# Output of a DFT surrogate for real and hypothetical materials (not simulated directly)

| Crystal | Space group | Functional | Shear modulus of elasticity [GPa] |
|---|---|---|---|
| Sc₃Y₃MgS₈ | R3̄m | ML-r2SCAN+rVV10 | 56 |